compound & symmetry & case & theory & remark & result \\
\hline
Cr-Pd-Ru compound Cr₃PdRu & Pm-3m, cubic & neutral V_Ru center, Ru-rich limit & ML-r²SCAN & - & E_form 2.06 eV \\
amorphous S-Se-In-Te (36 at.% Se, 10 at.% In and 8 at.% Te, balance S) & - & - & ML-r2SCAN+rVV10 & a learned potential made the glass & gravimetric density 3.80 g cm⁻³ \\
ScGa₄SbO₉ & C2, monoclinic & gallium diffusion via vacancies, ion charge: 3, path: the easiest & ML-HSE06 on a learned potential's paths & - & diffusion barrier 1.39 eV \\
KMgTe₄ (potassium magnesium telluride) & P4/nbm, tetragonal & (0 0 1)-oriented surface & ML-r²SCAN & - & specific surface energy 0.20 J/m^2 \\
K2CrGaSe3 & P-1 & - & ML-r²SCAN & - & hole mass 4.4 m₀ \\
La-Cu-Pd compound LaCu₄Pd₈ & I4/mmm, tetragonal & (1 0 0)-oriented surface & ML-RPBE & - & energy of sulfur adsorption with the revised Perdew–Burke–Ernzerhof (RPBE) functional -1.70 eV \\
amorphous SiMgSrON (23.5 at.% Si, 14.5 at.% Mg, 4.7 at.% Sr, 39.5 at.% O and 17.8 at.% N) & - & - & ML-r²SCAN & a learned potential made the glass & estimated bandgap with tail states 3.32 eV \\
Cd0.0625Mg0.9375S/In0.6875Al0.3125As on In0.875Ga0.125As(001) & - & - & ML-HSE06 + spin-orbit coupling & this method failed a lab check & conduction band step from Cd₀.₀₆₂₅Mg₀.₉₃₇₅S to In₀.₆₈₇₅Al₀.₃₁₂₅As -0.81 eV \\
Ba-Ag-Pb compound Ba₃AgPb₃ & C2/m, monoclinic & - & ML-r²SCAN & - & formation energy per atom -0.65 eV/atom \\
Si₂NiGe₂Pd₇(1 3 0) & I4, tetragonal & - & ML-r²SCAN & - & E_vac − E_F 4.73 eV \\
Ti₂Se₅ (titanium selenide) & P-3m1, trigonal & - & ML-r²SCAN & - & bulk resistivity at room temperature 90 μΩ-cm \\
LaYMg6 & P4/mmm & - & ML-r²SCAN & - & compression modulus 39.1 GPa \\
Ba₃CuSb₂O₉ & Cc, monoclinic & - & ML-r2SCAN+U, with HSE06's ε∞ & - & ε_s 18.5 \\
Ca₄InSi₃ (calcium indium silicide) & Pmm2, orthorhombic & - & ML-r²SCAN & - & plasma frequency 2.47 eV \\
ML MoSe₂/NbSe₂ interface & - & - & ML-r2SCAN+rVV10 & - & unrelaxed work of separation W_sep 0.32 J/m^2 \\
Cd₀.₆₂₅Zn₀.₃₇₅Se/In₀.₇₅Al₀.₂₅As₀.₀₆₂₅P₀.₉₃₇₅ heterojunction on a (001) InP substrate & - & - & ML-HSE06 + spin-orbit coupling & this method failed a lab check & valence band step from In₀.₇₅Al₀.₂₅As₀.₀₆₂₅P₀.₉₃₇₅ to Zn₀.₃₇₅Cd₀.₆₂₅Se -0.32 eV \\
Au (111)/LaAlO₃ (10−10) interface & - & - & ML-r2SCAN+rVV10 with HSE06 band edges & - & Φ_Bn 2.56 eV \\
amorphous As-Te-S (36 at.% Te and 21 at.% S, balance As) & - & - & ML-r2SCAN with HSE06's shift & a learned potential made the glass; this method failed a lab check & estimated E_g (Tauc) 0.91 eV \\
NdSb (100) grown on RbH (100) & - & - & ML-r2SCAN+rVV10 & this method failed a lab check & work per unit area to separate the interface into two free surfaces 0.48 J/m^2 \\
amorphous Ti82Fe18 oxide & - & - & ML-r2SCAN+rVV10 & a learned potential made the glass & Young's modulus E 119 GPa \\
LaAl0.5Lu0.5O3/YScO3 on SrHf0.75Ti0.25O3(001) & - & - & an ML model of a dielectric-dependent hybrid + spin-orbit coupling & this method failed a lab check & valence band step from YScO₃ to LaAl₀.₅Lu₀.₅O₃ 0.13 eV \\
amorphous Se-Te-Si-Sb (32 at.% Te, 18 at.% Si and 17 at.% Sb, balance Se) & - & - & ML-r2SCAN+D3 & a learned potential made the glass & formation energy per atom -0.16 eV/atom \\
SrTiN₂ (strontium titanium nitride) & P4/nmm, tetragonal & Lu_Sr center & ML-r2SCAN with HSE06 band edges & further charges may be stable & charge-state transition level (+1/0) referenced to the VBM 2.01 eV \\
P4/nmm WO3(001) on Fm-3m KBr(100) & - & - & ML-r2SCAN+rVV10 with HSE06 band edges & - & valence band step from KBr to WO₃ -1.68 eV \\
AuSn (10-11) grown on RuB₂ (110) & - & - & ML-r2SCAN+rVV10 & this method failed a lab check & work per unit area to separate the interface into two free surfaces 2.21 J/m^2 \\
Ho₂SbTe(0 1 0) & Pmmn, orthorhombic & - & an ML model of the study of adsorption in HSE06 (starting from r2SCAN's structures) & - & E_ads(H) from HSE06 -0.06 eV \\
VGe₂ (vanadium germanide) & P6₂22, hexagonal & germanium diffusion via vacancies, path: the easiest & ML-r2SCAN on a learned potential's paths & - & diffusion barrier 0.31 eV \\
amorphous silicon lanthanum yttrium oxide (La/(Si+La+Y) = 0.3, Y/(Si+La+Y) = 0.27) & - & - & an ML model of a learned potential & - & specific mass 4.51 g cm⁻³ \\
amorphous S-In-As (32 at.% In and 18 at.% As, balance S) & - & - & ML-r2SCAN+rVV10 & a learned potential made the glass & Young's modulus E 37.5 GPa \\
Th-Pt-In compound Th₂Pt₂In & P4/mbm, tetragonal & (1 1 1)-oriented surface & ML-r²SCAN & - & DFT-r2SCAN adsorption energy of atomic hydrogen -0.52 eV \\
Ca₂HfZrN₄ (calcium hafnium zirconium nitride) & P2/m, monoclinic & 300 K & ML-r²SCAN & - & k_L (no isotope scattering) 9.6 W m⁻¹ K⁻¹ \\
Ag(001) on Sn-ended Ti2SnC(0001) (211 MAX structure) & - & - & ML-r2SCAN+rVV10 & this method failed a lab check & reversible work per unit area to separate the interface into two free surfaces 1.91 J/m^2 \\